Estimates, from a fitted model

# ML-estimated shear modulus [GPa]; ML-estimated volume per atom [Å^3]
V$_{0.943}$N$_{0.08}$As$_{0.92}$ 90 14.86
Zn$_{0.9977}$Au$_{0.0023}$ 41 15.17
MnSiCu$_{2}$ 48 12.33
PrAl0.25B5.62 120 10.26
TbDyGe 45 25.5
Al0.42Pt3.58 76 14.79
MoC 240 10.25
Fe0.6Ho0.38Mn0.02C0.94F0.06O3 47 10.71
SrY$_{2}$Ga$_{2}$O$_{7}$ 68 13.03
Ba0.42Ni4Sb9.42Sn2.58 41 23.2
Al$_{0.99}$Ga$_{0.01}$ 29 16.67
IrC$_{4}$S$_{4}$ (P2$_{1}$/c, No. 14) 9 21.7
Nb2N0.1As0.9O (P63/mmc) 90 14.36
TiCdCu2SiS7 25 19.56
TaTiZr 28 19.69
AlVTe$_{6}$ (C2/m, No. 12) 13 29.2